# Neural-network predictions for materials that may not exist (not first-principles results)

We ran ML-r²SCAN with HSE06 band edges on ScPd on AlGaAs2(110) (remark: this method failed a lab check) and found that its p-type Schottky barrier height is 1.02 eV.
We ran ML-DFT-r2SCAN on Co₃P₅Ru (space group P1̄, #2) and found that its maximum magnetic moment on an individual atom is 0.51 μ_B.
When Ag3P (space group Pmmn) is calculated with ML-DFT-r2SCAN, the lowest unscreened intraband plasma energy over electric-field directions is 2.23 eV.
We ran ML-r²SCAN+rVV10 on AsK₂PrSe₄ (space group P2/m, #10) and found that its electron effective mass for density of states calculations is 0.58 m0.
When Gd7LuO12 (space group I212121) is calculated with ML-r²SCAN and HSE06, the birefringence magnitude is 0.000.
When Cs2Rb6Pa4I15Br5Cl4 (space group I4mm) is calculated with ML-r²SCAN+rVV10, the predicted E_gap with SO coupling is 0.67 eV.
We ran ML-DFT-r2SCAN on C₁₃Ca₁₃Te₅ (space group I4₁md, #109) and found that its predicted direct gap Eg,dir with spin-orbit coupling included is 1.06 eV.
We ran ML-DFT-HSE06 on AlCrMgO₄ spinel (space group Imma, #74) and found that its predicted smallest valence-to-conduction band separation at the same k-point is 5.14 eV.
We ran ML-DFT-r2SCAN on Al₈FeMg₄Pt₅Y (space group I4/mmm, #139) and found that its reflectivity at 550 nm is 54.6 %.
When neutral V(C) in C₃Co₂O₉ (space group I2₁3, #199) (C-rich growth conditions) is calculated with ML-DFT-r2SCAN, the variation of the total magnetic moment is 0.03 μ_B.
We ran ML-r²SCAN+rVV10 on YbZn2Sb2 (space group P-3m1) and found that its real dielectric function ε1(633 nm) is 16.5.
We ran ML-r²SCAN+U shifted to the HSE06 gap on AsCsF₃O (space group R3, #146) and found that its long-wavelength refractive index is 1.528.